dicobalt boride/4H-SiC(000-1) / ML-r2SCAN with HSE06 band edges (remark: this method failed a lab check) / electron barrier 1.24 eV
monoclinic Sc6VTe5 (scandium vanadium telluride) [C2/m], (131) face / ML-DFT (r2SCAN) / adsorption energy of NH3 by r2SCAN -1.02 eV